These notes report only estimates from a machine-learned model of what the named methods would give, not calculations or measurements. Some random noise has been added.

The ML-estimated r²SCAN segregation energy per dopant atom for an interface between Sc₅Sn₃ and Si(100) containing a single H interstitial (remark: an idealized interface) is -1.9 eV.
Result for Ni₂In₃ (relaxed from COD 1538148) on Si(100) with a single Pd interstitial at the interface (remark: an idealized interface), ML-estimated r²SCAN level, best-site segregation energy: about -1.7 eV.
For reference, the ML-estimated r²SCAN solute segregation energy (energy with the dopant at its preferred interface site less that with it in the semiconductor) for one Ge atom in place of a host Si atom located at the Si(110)/Sr₅Ge₃ boundary (remark: an idealized interface) is -0.3 eV.
Question: For the Na_i defect at the interface of SiGe₃(001) with an overlayer of amorphous Y₀.₉Hf₀.₁O₁.₅₅ (remark: an idealized interface; a learned potential made the glass), what is the dopant segregation energy in ML-estimated r²SCAN? Answer: -3.28 eV.
If ML-estimated r²SCAN is used for a substitutional Se atom at the boundary between Si(100) and a film of amorphous ScTaO₄ (remark: an idealized interface; a learned potential made the glass), the resulting dopant segregation energy (best interface site relative to the semiconductor interior, negative if the interface is preferred) is -2.4 eV.
The ML-estimated r²SCAN result for the segregation energy (minimum dopant energy over interface sites minus its energy within the semiconductor) of the Ta interstitial at the plane of contact between WNi₄ and Si(100) (remark: an idealized interface) is -2.6 eV.
Based on ML-estimated r²SCAN, the interfacial segregation energy for interstitial Mn at the buried interface of Ti₂Ga₃-covered Si(100) (remark: an idealized interface) is estimated at -1.9 eV.
With ML-estimated r²SCAN, the interfacial dopant segregation energy for interstitial Ni at the interface that Si(100) forms with TiNi₂Ga (relaxed from COD 1522461) (remark: an idealized interface) is -1.42 eV.
Density functional theory with ML-estimated r²SCAN puts the interface segregation energy for the Ge-on-Si substitution at an interface site in the VN (rock salt)/Si(110) stack (remark: an idealized interface) at 0.2 eV.
Next is In substituting for Si at the plane of contact between Cu and Si(100) (remark: an idealized interface), where ML-estimated r²SCAN puts the segregation energy (dopant energy at the best interface site minus that inside the semiconductor) at -1.1 eV.
Method: ML-estimated r²SCAN; property: segregation energy (dopant energy at the best interface site minus that inside the semiconductor); structure: interstitial Pt placed at the CoSi₂ (fluorite type)-on-Si(111) interface (remark: an idealized interface); value: -1.79 eV.
